Machine-learning estimates, not calculations

| compound | theory | remark | work of separation [J m-2] |
|---|---|---|---|
| trigonal CaSb₂O₆(101̄2)/tetragonal Ba₂OTe(001) junction | ML-predicted r²SCAN+rVV10 | - | 1.1 |
| P6/mmm ThNi2(0001) on C2/m BiSe2(10-1) | ML-predicted r²SCAN+rVV10 | this method failed a lab check: work of separation | 2.6 |
| P63/mmc Zr(10-10) on Pnnm PtGe2(010) | ML-predicted r²SCAN+rVV10 | - | 3.4 |
| cubic BaO(100)/orthorhombic PtF₄(010) junction | ML-predicted r²SCAN+rVV10 | - | 1.5 |
| F-43m ZnSe(110) on P-3m1 Ba5Ta4O15(0001) | ML-predicted r²SCAN+rVV10 | - | 0.3 |
| orthorhombic Cu₃Sn(001)/rhombohedral GeSb₂Te₄(0001) junction | ML-predicted r²SCAN+rVV10 | this method failed a lab check: work of separation | 0.5 |
| CrB-type TaB(111)/tetragonal MnF₂(101) junction | ML-predicted r²SCAN+rVV10 | this method failed a lab check: work of separation | 1.8 |
| cubic TiN(100)/orthorhombic FeAl₃Si₂(100) junction | ML-predicted r²SCAN+rVV10 | - | 1.5 |
| tetragonal Sn(110)/orthorhombic YSi(001) junction | ML-predicted r²SCAN+rVV10 | - | 1.6 |
| Fm-3m PbSe(100) on P6322 BaAl2O4(0001) | ML-predicted r²SCAN+rVV10 | - | 1 |
| β-Ta₂N(112̄1̄)/stannite Cu₂CdGeTe₄(110) junction | ML-predicted r²SCAN+rVV10 | this method failed a lab check: work of separation | 1.9 |
| orthorhombic PbBi₂S₄(001)/tetragonal Sr₃Ti₂O₇(001) junction | ML-predicted r²SCAN+rVV10 | - | 0.4 |